Estimates for ideal, clean interfaces

formula & functional & interfacial work of separation [J/m2] \\
\hline
P6$_3$/mmc lutetium(0001) with a Fm$\bar{3}$m rhodium(100) overlayer & ML-r2SCAN+rVV10 & 5.25 \\